Machine-learning estimates, not calculations

estimated HSE06 gives the 1NN complex of Co at an interstitial site with interstitial H in HfO2 (space group Pca21) a complex binding energy, Co_i(+1) + H_i(+1) → Co_i–H_i(+2) of -0.04 eV. ML-estimated HSE06 gives the first-neighbour pair formed by Sc occupying one Ga site and Sr at a site normally held by Ga in wurtzite GaN a complex binding energy with E_F at mid-gap of 0.01 eV. surrogate HSE06 predicts that Be on the C site next to S at a C site in 4H-SiC (space group P63mc) has a neutral-state association energy of 5.04 eV. ML-estimated HSE06 predicts that a nearest-neighbor pair of a P_As substitution and Ba at a Ga site in zinc-blende GaAs has a binding energy of the neutral pair of 0.35 eV. ML-estimated HSE06 predicts that Mg on Ga's site next to W on Ga's site in β-Ga2O3 has a binding energy (Fermi level at the conduction band's bottom) of 0.03 eV. estimated HSE06 gives Li replacing an Al atom paired with substitutional Ta on the Al sublattice in α-Al2O3 a binding energy (positive if they attract) (Fermi level at the conduction band's bottom) of -1.23 eV. ML-HSE06 hybrid DFT predicts that vanadium at an interstitial site next to C on a lattice site in diamond cubic Si has an E_bind (EF at the CBM, energy cost of separating the pair) of 0.26 eV. surrogate HSE06 gives substitutional Ga on the Zr sublattice beside Ga on the Zr site in ZrSiO4 (space group I41/amd) a Fermi-level-dependent binding energy at the valence band's top of 0.58 eV. estimated HSE06 predicts that the Na_In-Sr_Ga pair in CuAu-I ordered InGaAs2 (space group P-4m2) (an ordered alloy) has a binding energy associated with Na_In(0) + Sr_Ga(-1) → Na_In–Sr_Ga(-1) of 0.38 eV. ML-estimated HSE06 gives a nearest-neighbor pair of a tin atom occupying an indium site and a Ca_Ga substitution in crystalline InGaZnO4, with Ga and Zn ordered in rows a binding energy (positive if they attract) (Ca_Ga(0) + Sn_In(+1) → Ca_Ga–Sn_In(+1)) of 0.11 eV. surrogate HSE06 predicts that Sn on La's site next to interstitial O in hexagonal La2O3 has an energy released by the reaction Sn_La(-3) + O_i(-2) → Sn_La–O_i(-5) of -0.31 eV. ML-HSE06 predicts that a complex of substitutional oxygen on the selenium sublattice and an iron interstitial in 2H-WSe2 (space group P63/mmc) has a binding energy (positive if they attract) (O_Se(0) + Fe_i(+2) → O_Se–Fe_i(+2)) of 0.06 eV.